Rough figures, taken from calculations and perturbed at random

## bixbyite In₂O₃ (space group No. 206), interstitial hydrogen diffusion, singly positive
approximate HSE06 hybrid DFT results
three-dimensional migration energy: 0.62 eV